Surrogate-model predictions

## 3C-SiC (#216), diffusion of carbon-site chlorine via carbon vacancies, q=+1
estimated r²SCAN results
migration barrier: 4.22 eV

## monoclinic HfO2 (#14), tin atom occupying a hafnium lattice site adjacent to a manganese atom occupying a hafnium lattice site (SnHf–MnHf)
ML-HSE06 results
remark: shallow levels aren't counted
transition level (5-/4-) above E_v: 5.54 eV